ML estimates for known or invented materials

1. BaC8Mg15 in No. 216, V_C: ML-DFT-HSE06 (remark: further charges may be stable) transition level above valence band (0/-1) 1.36 eV